* amorphous Al71La19Sb10 oxide: ML-r2SCAN (remark: a learned potential made the glass) formation energy -3.1 eV/atom
* a-Si-Al-Mg-O (cation ratio Si:Al:Mg = 82:11:7): ML-HSE06 (remark: a learned potential made the glass) predicted gap with tail states 6.0 eV
* Ba-Cu-Zn compound BaCuZn2 [R-3m]: ML-PBEsol predicted band gap 0.0 eV
* Ba2Sc3Nb4Au3Se3O15 [P-1]: ML-r2SCAN electron effective mass 1.2 electron masses
* orthorhombic Bi2MoO6(110) on an anti-K2NiF4-type Ca4P2O(001) substrate: ML-r2SCAN+rVV10 with HSE06 band edges valence offset (film less substrate) -2.6 eV
* barium tin oxide (Ba2Sn3O8) [C2/m], lanthanum dopant on a barium site (LaBa), growth conditions giving the lowest defect formation energy: ML-r2SCAN with HSE06 band edges (remark: further charges may be stable) formation energy with Fermi level in mid gap -1.0 eV
* Bi2O2Se [R-3m], oxygen antisite on the bismuth site (OBi): ML-r2SCAN+rVV10 with HSE06 band edges (remark: further charges may be stable) transition level above valence band (+1/0) 0.3 eV
* cadmium beryllium sulfide (Cd2BeS3) [Cmc21], (310) slab, from the bulk band edges: ML-r2SCAN ionization energy 6.4 eV